Estimated by a model fitted to DFT

MgO (Fm-3m), Ag interstitial with charge +2, rock-salt | ML-estimated r2SCAN | migration barrier 0.82 eV